Estimates, from a fitted model

Columns: ML-estimated elastic constant C11 [GPa]; ML-estimated Vickers hardness H_V [HV]; ML-estimated highest phonon frequency [cm⁻¹]; ML-estimated formation enthalpy [eV/atom]
ordered Rb1.5Li0.5CrO4 is 48.7, 201, 963, -2.09
HoNi2CO2 is 294, 915, 1037, -1.54
LaSb12Rh4 is 173, 548, 218, -0.47
FeAl2S4 (#227) is 118, 407, 477, -1.14
CaGaNO5 is 106, 251, 1384, -1.76
BaTlF3 is 64, 127, 338, -3.13
HfB6 is 499, 2352, 1238, -0.30
Im-3m Yb0.18Pd0.82 is 200, 244, 240, -0.49
Li0.01Ti0.99C0.91 is 504, 3022, 593, -0.96
Cr0.7Fe0.3CoNi is 244, 176, 285, -0.05
FeHfNb is 240, 909, 285, -0.20
Tb0.95Y0.05 is 68, 58, 130, -0.07
ErPdV4P2 is 259, 851, 430, -0.82
LiMgF3 is 144, 291, 541, -3.63
Hf3Pd2Ni2In3Ge2 is 214, 616, 242, -0.63
NdFeRh4 is 218, 448, 256, -0.39
Si3HgCl13 is 13.9, 86, 622, -1.34
Mn0.98Mg0.01Ca0.008Sr0.002CO3 is 222, 240, 1434, -1.87
Hf0.82Au0.18S1.909 is 112, 377, 393, -1.50
Mn2OGa is 166, 506, 444, -1.00
Rb6IrO5 is 53, 199, 584, -1.36
Re0.02Kr0.98 is 5.0, 30.0, 144, -0.84
Ti0.4Ni1.6 is 279, 459, 304, -0.34
DyNi4Cu is 220, 547, 313, -0.32